{"formula": "Sc8Al3N", "sg": "R-3m", "xc": "ML-r2SCAN", "minimum unscreened plasma energy over polarizations [eV]": 1.92}
{"formula": "Y3AsSe2", "sg": "C2/m", "xc": "ML-r²SCAN+rVV10", "minimum unscreened plasma energy over polarizations [eV]": 4.21}
{"formula": "Y4ScSe7", "sg": "Pbam", "xc": "ML-r²SCAN+rVV10", "minimum unscreened plasma energy over polarizations [eV]": 0.63}
{"formula": "La3Zn2Sn2", "sg": "Immm", "xc": "ML-r2SCAN", "minimum unscreened plasma energy over polarizations [eV]": 1.26}